Crystal, Space group, Functional, Elastic tensor component C33 [GPa]
intermetallic VTa6Ga6, "Immm, orthorhombic", ML-DFT-r2SCAN, 318
Ti2Nb4Mo3, P-3m1, ML-DFT-r2SCAN, 257
CsLaV2HgO8, "C2/c, monoclinic", ML-DFT-r2SCAN, 99
promethium tantalum carbide PmTa25C26, "R-3, rhombohedral", ML-DFT-r2SCAN, 579
Ti3Ni2Sb(AsO4)6, "R3, rhombohedral", ML-r²SCAN+U, 149
Y2GaMo3C4, Cc, ML-DFT-r2SCAN, 294
SrLaAgTe2Se, Cmcm, ML-r²SCAN+rVV10, 78
RbSCN, "Pnma, orthorhombic", ML-r²SCAN+rVV10, 27
magnesium rhodium zinc boride Mg3Rh3Zn2B, "P-62m, hexagonal", ML-DFT-r2SCAN, 195
Ni3AsPO8, "P-1, triclinic", ML-r²SCAN+U, 221
Cs3Li2BiS4O16, "I-42d, tetragonal", ML-DFT-r2SCAN, 46
intermetallic Ti4Al3GaRu8, "C2, monoclinic", ML-DFT-r2SCAN, 382
MgCoCuZn2As3, "Cm, monoclinic", ML-r²SCAN+rVV10, 132
intermetallic Mg3Zr5ScPd4, "Cmmm, orthorhombic", ML-DFT-r2SCAN, 131
yttrium nickel nitride Y3NiN, "Cmcm, orthorhombic", ML-DFT-r2SCAN, 140
vanadium iron phosphide VFe4P, "P6/mmm, hexagonal", ML-DFT-r2SCAN, 277
Ca2Th4Al6Si7, P3m1, ML-DFT-r2SCAN, 141
Sc2Cr3W2, R-3m, ML-DFT-r2SCAN, 192
Al2Ni2PC2, R3, ML-DFT-r2SCAN, 299
Ti4AlB2Sb, "P-6m2, hexagonal", ML-DFT-r2SCAN, 247
Ca2Ti3AlZn8Ni9, P1, ML-DFT-r2SCAN, 174
intermetallic Co4Ru, "Fmmm, orthorhombic", ML-DFT-r2SCAN, 349
scandium nickel silicide Sc2Ni2Si, "Immm, orthorhombic", ML-DFT-r2SCAN, 177
lanthanum yttrium phosphide La3YP5, "P6_3/mcm, hexagonal", ML-DFT-r2SCAN, 136